Surrogate-model predictions (not simulated directly).

According to ML-hybrid DFT (HSE06), a nitrogen interstitial (N_i) in Ca2Ge5Mg3N10 (Pna2_1, orthorhombic) (remark: further charges may be stable) has an acceptor level (0/−1) above Ev of 2.4 eV.

According to ML-DFT (r2SCAN), GaCl3 (Cmcm) has an electronic dielectric permittivity εel (r2SCAN meta-GGA) of 3.1.

According to ML-r2SCAN+rVV10 with HSE06 band edges, C2/m CuAl(001) on Fm-3m PbSe(100) (remark: this method failed a lab check) has an n-type Schottky barrier of -0.3 eV.

According to ML-hybrid DFT (HSE06), manganese replacing titanium (Mn_Ti) in pyrochlore thulium titanate (remark: further charges may be stable; 4f levels left out) has an acceptor level (0/−1) above Ev of 2.7 eV.

At the ML-r2SCAN+rVV10 level, amorphous Al43Sn22Fe18La17 oxide (remark: a learned potential made the glass) shows a Young's modulus of 116 GPa.

At the ML-r2SCAN+rVV10 level, the Zn(0001)/fluorite-type NiSi2(111) interface (remark: this method failed a lab check) shows a work of separation W_sep of 1.4 J m⁻².

At the ML-r2SCAN+D3 level, glassy germanium-silicon-selenium (28 at.% Ge, 6 at.% Si and 66 at.% Se) (remark: a learned potential made the glass) shows a formation energy of -0.2 eV per atom.

According to ML-DFT (r2SCAN), GaGe7Zr4 (Pmm2, orthorhombic) has an orientation-averaged linear expansion coefficient α(300 K) of 11 ppm/K.

According to ML-hybrid DFT (HSE06), KNaO2Pb (Pmm2, orthorhombic) has an estimated band gap Eg of 2.9 eV.

At the ML-DFT (r2SCAN) level, Be3Tl on an amorphous HfO2 substrate (remark: a learned potential made the glass) shows an unrelaxed work of adhesion of 2.5 J m⁻².

According to ML-r2SCAN with HSE06's shift, non-crystalline indium-arsenic (85 at.% In and 15 at.% As) (remark: a learned potential made the glass; this method failed a lab check) has an estimated E_Tauc of 0.7 eV.

According to ML-HSE06 with spin–orbit coupling, the interface of In0.1875Al0.75Ga0.0625As0.1875P0.8125 with AlxGa1−xAs (x = 0.0625) (substrate: InP(001)) (remark: this method failed a lab check) has a valence band offset of In0.1875Al0.75Ga0.0625As0.1875P0.8125 with respect to Al0.0625Ga0.9375As of -0.6 eV.

At the ML-r2SCAN with HSE06 band edges level, Te vacancy in KCa2YTe4 (Cmmm) (in the growth that favours it most) (remark: further charges may be stable) shows an energy of defect formation with the Fermi level at the gap centre of 0.6 eV.

At the ML-HSE06 with spin–orbit coupling level, the interface of AlxGa1−xSb (x = 0.5625) with ZnTe (substrate: GaSb(001)) (remark: this method failed a lab check) shows a valence band offset of Al0.5625Ga0.4375Sb with respect to ZnTe of 0.5 eV.

At the ML-DFT (r2SCAN) level, HfMg on an amorphous ZrO2 substrate (remark: a learned potential made the glass; this method failed a lab check) shows an effective work function of the metal on the dielectric of 3.6 eV.

At the ML-r2SCAN+rVV10 level, As5BrCa4Sr4 (P2_1/c, monoclinic) shows an E_f of -1.5 eV per atom.

At the ML-r2SCAN with HSE06 band edges level, carbon replacing nitrogen (C_N) in pyrite platinum pernitride (remark: further charges may be stable) shows an acceptor level (0/−1) above Ev of 0.1 eV.

According to ML-r2SCAN with hybrid band edges, amorphous Si0.9Al0.1O1.95 on monolayer MoSe2 (remark: a learned potential made the glass; this method failed a lab check) has a conduction band offset of Si0.9Al0.1O1.95 with respect to MoSe2 of 2.6 eV.

At the ML-r2SCAN+rVV10 with HSE06 band edges level, monolayer SnS2/Cu(100) (remark: this method failed a lab check) shows an n-type Schottky barrier of 0.5 eV.

At the ML-HSEsol level, GaO9S18Sc17 (Imm2, orthorhombic) shows an estimated band gap Eg of 2.5 eV.

At the ML-DFT (r2SCAN) level, Ca8Ru2Sn (C2, monoclinic) shows an unscreened plasma frequency of 1.8 eV.

According to an ML model of the study of adsorption in HSE06 (starting from r2SCAN's structures), a RbRhSe2(01-12) slab (R-3m, rhombohedral) has a hydrogen adsorption energy calculated with the HSE06 hybrid functional of 0.2 eV.

According to ML-r2SCAN+rVV10, a selenium(-121) slab (P-1, triclinic) (from the bulk band edges) has an ionization potential of 5.3 eV.

According to ML-r2SCAN+rVV10, HgAu2S2 (Aea2) has an electron effective mass of 0.4 m0.

At the ML-r2SCAN+rVV10 level, the (01-1) surface of Cu2CdGe3S8 (P1) (from the bulk band edges) shows an ionization potential of 5.8 eV.

According to ML-r2SCAN+rVV10, monolayer h-BN/TaS2 has a rigid work of separation of 0.3 J m⁻².

At the ML-DFT (r2SCAN) level, a CFe12N2(10-10) slab (P312, trigonal) shows a γ_surf of 2.1 J m⁻².

According to ML-DFT (r2SCAN), NiSi deposited on GaN(000-1) has an interface energy E_int of 1.4 J m⁻².

At the ML-hybrid DFT (HSE06) level, lithium thioantimonate (P-6, hexagonal) shows a high-frequency dielectric constant of 4.2.

At the ML-r2SCAN with HSE06 band edges level, Al on Ti's site in In2Ti2O7 (C2/m) (remark: further charges may be stable) shows a donor level (+1/0) above Ev of 1.0 eV.

According to ML-DFT (r2SCAN), GeS6Se2 (Cc, monoclinic) (absolute temperature 300 K) has a lattice thermal conductivity κ_pure of isotopically pure material of 1.3 W m-1 K-1.

At the ML-DFT (r2SCAN) level, Al8N18Y3Yb7 (P-42_1m, tetragonal) shows an orientation-averaged linear expansion coefficient α(300 K) of 6 ppm/K.